1. NiMnTa$_6$ (I4/mmm, No. 139): ML-r²SCAN states at Fermi level 0.73 per eV per atom
2. Nb14WAl (P4/mmm): ML-r²SCAN resistivity times mean free path along worst axis 8.8 ×10⁻¹⁶ Ω m²
3. ZnMoO$_7$Te$_2$ (P2$_1$/c, No. 14): ML-r2SCAN+U magnetisation 0.009 T
4. Co$_2$NiSe$_4$ (Fd-3m, No. 227): ML-r²SCAN vibrational free energy (50 K) 35.7 meV/atom
5. Tl$_2$UEuCsBr$_{10}$ (P2/m, No. 10): ML-r2SCAN+rVV10 distance to the next valence band of its spin 0.014 eV
6. Ac$_4$N$_3$Cl (P3m1, No. 156): ML-r2SCAN+rVV10 cohesive energy 5.41 eV/atom
7. barium azide (Fddd, No. 70): ML-r²SCAN electron polaron binding 149 meV
8. BiCs$_3$Se$_3$ (P6$_3$/mcm, No. 193): ML-DD-r2SCANH with spin-orbit coupling excess of the least direct gap over the band gap by DD-r2SCANH 0.019 eV
9. rhombohedral RuAg7Li8F48 (R-3): ML-r²SCAN lead of parallel spins over the best other order 2 meV per magnetic atom
10. C13H8AgF3N4O3S2 (P-1), (011) surface: ML-r2SCAN+rVV10 filled surface states above valence top 0.168 eV
11. Ti6Fe3PdPtW (P4/mmm): ML-r²SCAN interband ε2 (0.75 eV) 52
12. K$_7$NbS$_6$O$_{24}$ (R-3, No. 148): ML-r2SCAN shifted to the HSE06 gap estimated onset above band gap 0.003 eV